1. Li18La3As11P2 in P2/c, (11-1) surface: ML-r2SCAN+rVV10 ionization potential (IP) 3.43 eV
2. a-Zr0.64Y0.27Ge0.09O1.729N0.091: ML-r2SCAN+rVV10 (remark: a learned potential made the glass) ρ 5.34 g/cm3
3. TaMoN(001)/AgIn5Se8(001) stack: ML-r2SCAN+rVV10 (remark: this method failed a lab check) interface separation energy 0.97 J/m2
4. tetragonal BaAgTeF in No. 129, Y dopant on an Ag site: ML-r2SCAN+rVV10 with HSE06 band edges (remark: further charges may be stable) acceptor ionization energy (0/-) 2.23 eV
5. monoclinic Zn2HfO4 in No. 12, Cl in an interstitial position: an ML model of the study of a defect (r2SCAN, against HSE06's band edges) (remark: further charges may be stable) ΔH_f of the defect at E_F = E_VBM + E_g/2 in its most favorable growth limit 2.63 eV
6. trigonal Ba3Ca3Al4Te2O18(10-10) in No. 150: ML-r²SCAN ionization potential (IP) 5.47 eV
7. InP/InAsP (P content 31.25%) interface on InP(001): ML-HSE06 + SOC (remark: this method failed a lab check) band offset VBM(InP) − VBM(InAs0.6875P0.3125) -0.43 eV
8. orthorhombic Zn3In8GaTe4S12 in No. 35: ML-r²SCAN predicted bandgap energy 0.00 eV
9. SrMnS2 in Cmcm: ML-r2SCAN+rVV10 (remark: without LO-TO splitting) highest-frequency Γ mode without LO–TO splitting 341 cm^-1
10. amorphous Zn51Al26Sn13Ga10 oxide: ML-r2SCAN+rVV10 (remark: a learned potential made the glass) formation energy per atom -2.10 eV per atom
11. orthorhombic Cs2Li2TiS4(001) in No. 64: ML-r²SCAN ionization potential (IP) 4.40 eV
12. trigonal lithium monophosphide (LiP) in No. 154, Si dopant on a P site: ML-r2SCAN with HSE06 band edges (remark: further charges may be stable) acceptor ionization energy (0/-) 0.41 eV
13. tetragonal PbTaBi in No. 129: ML-r²SCAN shear elastic modulus 19.2 GPa
14. YSi(010) on a RbHoSe2(11-20) substrate: ML-r2SCAN+rVV10 with HSE06 band edges (remark: this method failed a lab check; 4f levels left out) Φ_Bn 0.34 eV
15. triclinic C24H38Br2NiO2P2 in No. 2: ML-r²SCAN (remark: without LO-TO splitting) highest-frequency Γ mode without LO–TO splitting 3227 cm^-1
16. tetragonal rubidium chlorate (RbClO3) in No. 85, (100) facet: ML-r²SCAN specific surface energy 0.16 J/m2